Surrogate-model predictions

compound; symmetry; case; method; remark; result
bixbyite In2O3; -; complex of Cl on the O sublattice and Zn at a site normally held by In at nearest-neighbour separation; ML-estimated HSE06; -; binding energy (positive if they attract) (Cl_O(+1) + Zn_In(0) → Cl_O–Zn_In(+1)) 0.68 eV
monoclinic HfO2; -; nearest-neighbor pair of strontium replacing a hafnium atom and selenium substituting for oxygen; estimated HSE06; -; binding energy for E_F pinned at the conduction band's bottom 0.43 eV
4H-SiC; -; empty Si lattice site and P occupying one Si site on neighbouring sites; estimated HSE06; -; binding energy in the neutral charge state 2.51 eV
wurtzite AlN; -; Mn(i) in charge state +2; surrogate r2SCAN; -; kinetic barrier to long-range diffusion 2.06 eV
cassiterite (SnO2); -; As_O-Be_i pair; estimated HSE06; shallow levels aren't counted; thermodynamic charge transition level (+7/+5) from the valence band 0.49 eV
rock-salt MgO; -; substitutional Ca on the Mg sublattice beside B substituting for Mg; ML-HSE06; -; energy lowering upon pairing, B_Mg(-1) + Ca_Mg(0) → B_Mg–Ca_Mg(-1) 0.48 eV
β-Ga2O3; -; fluorine substituting for oxygen next to an extra, interstitial carbon atom; ML-predicted HSE06; -; Fermi-level-dependent binding energy at the conduction band's bottom 0.44 eV
α-Al2O3; -; complex of an extra O atom between lattice sites and the Ca-on-Al substitution at nearest-neighbour separation; ML-HSE06; shallow levels aren't counted; +1/0 charge-state transition energy above the VBM 0.91 eV
wurtzite BeO; P63mc; 1NN complex of substitutional N on the O site with Li on the Be sublattice; surrogate HSE06; shallow levels aren't counted; transition level for 0/-1 relative to the VBM 2.52 eV
TiO2; I41/amd; interstitially diffusing Pd, q = 0, anatase; ML-estimated r2SCAN; -; long-range migration barrier 0.97 eV
monoclinic ZrO2; -; interstitial C next to interstitial F; ML-estimated HSE06; shallow levels aren't counted; ε(0/-1) measured down from the conduction band edge 1.89 eV
α-quartz SiO2; P3221; single Sc atom replacing Si paired with Si at a site normally held by O at nearest-neighbour distance; surrogate HSE06; -; stabilization energy of the pair in Sc_Si(-1) + Si_O(+2) → Sc_Si–Si_O(+1) 4.2 eV
alpha-quartz GeO2; P3121; Mg replacing a Ge atom paired with a Co interstitial; ML-HSE06; -; pair binding energy at total charge 0 3.02 eV
Hf0.5Zr0.5O2 in hafnia's polar orthorhombic form, with Hf and Zr in alternate (001) planes; -; Mg at a site normally held by Zr and the Fe-on-Zr substitution side by side; ML-HSE06; shallow levels aren't counted; position of the -1/-2 level above the VBM 1.41 eV
cubic diamond (C); -; Co interstitial paired with interstitial H; ML-HSE06; -; binding energy (positive if they attract) (Co_i(+1) + H_i(-1) → Co_i–H_i(0)) 2.73 eV
Cu2O; -; Zr(i) with charge +4, cuprite; ML-r2SCAN; -; rate-limiting migration barrier 1.04 eV